# Output of a DFT surrogate for real and hypothetical materials (not first-principles results)

Crystal; Symmetry; Functional; High-frequency dielectric constant ε_∞
ZnRe₂SiSnHgO₁₃; C2/m, No. 12; ML-r2SCAN; 3.58